# A fitted model's guesses for real and hypothetical materials (not first-principles results)

[ML-r2SCAN] SrRuO4(001) slab (space group #88): ionization potential (IP) = 5.3 eV
[ML-r2SCAN] Co2SiO4F2(010) slab (space group #62): ionization potential (IP) = 7.8 eV
[ML-r2SCAN+rVV10] Al2TeSe2(010) slab (space group #9): ionization potential (IP) = 5.7 eV
[ML-r2SCAN+U] YH3 (space group R-3), (31-42) surface: ionization potential (IP) = 4.5 eV
[ML-r2SCAN+rVV10] Ag2ZnSiSe4(001) slab (space group #7): ionization potential (IP) = 5.8 eV
[ML-r2SCAN] KF (potassium fluoride) (space group #221), (211) surface plane: ionization potential (IP) = 6.1 eV
[ML-r2SCAN] BaCeCrRuO6(100) slab (space group #4): ionization potential (IP) = 3.6 eV
[ML-r2SCAN] Hf6Sn7O26(100) slab (space group #15): ionization potential (IP) = 7.4 eV
[ML-r2SCAN] LuInF6(010) slab (space group #11): ionization potential (IP) = 9.7 eV
[ML-r2SCAN+U] Ba5GeO4(LuO3)2 (space group Pnma), (210) surface: ionization potential (IP) = 3.8 eV
[ML-r2SCAN] Li5In2Cu5Te3S3(001) slab (space group #2): ionization potential (IP) = 4.2 eV
[ML-r2SCAN] Sr4AgNb3O12(010) slab (space group #14): ionization potential (IP) = 5.0 eV
[ML-r2SCAN+U] CsNiAsO4 (space group Imma), (031) surface: ionization potential (IP) = 4.7 eV
[ML-r2SCAN+U] Mg2GeO4 (magnesium orthogermanate) (space group #164), (0001) surface plane: ionization potential (IP) = 5.5 eV
[ML-r2SCAN+D4] K2MgSn(001) slab (space group #90): ionization potential (IP) = 1.8 eV
[ML-r2SCAN+rVV10] NaAlNClO8 (space group P1), (010) surface: ionization potential (IP) = 7.6 eV
[ML-r2SCAN+rVV10] LiGaTe2 (lithium gallium telluride) (space group #115), (001) surface plane: ionization potential (IP) = 4.3 eV
[ML-r2SCAN+rVV10] PrOBr (space group P4/nmm), (201) surface (remark: 4f levels left out): ionization potential (IP) = 6.2 eV
[ML-r2SCAN] ZnAl2S4 (zinc thioaluminate) (space group #4), (001) surface plane: ionization potential (IP) = 6.7 eV
[ML-r2SCAN+rVV10] TlNiAlBr6(010) slab (space group #2): ionization potential (IP) = 6.8 eV
[ML-r2SCAN] AgCuCdSiS4(110) slab (space group #7): ionization potential (IP) = 5.4 eV
[ML-r2SCAN+rVV10] CaAl2SiN4(102) slab (space group #121): ionization potential (IP) = 4.5 eV
[ML-r2SCAN+rVV10] Rb6Se2S(010) slab (space group #12): ionization potential (IP) = 2.9 eV
[ML-r2SCAN+U] BaFeO(BO3) (space group #62), (101) surface plane: ionization potential (IP) = 4.8 eV
[ML-r2SCAN+rVV10] MgSb2Te4(110) slab (space group #55): ionization potential (IP) = 4.9 eV
[ML-r2SCAN+rVV10] Tl2CO3 (thallium(I) carbonate) (space group #63), (001) surface plane: ionization potential (IP) = 5.3 eV
[ML-r2SCAN] RbLiS(102) slab (space group #129): ionization potential (IP) = 3.6 eV
[ML-r2SCAN] Y3ScCu4Te6Se2(11-20) slab (space group #160): ionization potential (IP) = 4.7 eV
[ML-r2SCAN] NaAlSe2(101) slab (space group #140): ionization potential (IP) = 5.6 eV
[ML-r2SCAN] Cd2InAsS2(100) slab (space group #44): ionization potential (IP) = 5.7 eV
[ML-r2SCAN] TaVO5(100) slab (space group #62): ionization potential (IP) = 8.6 eV
[ML-r2SCAN] SrTaO2N (strontium tantalum oxynitride) (space group #140), (101) surface plane: ionization potential (IP) = 5.2 eV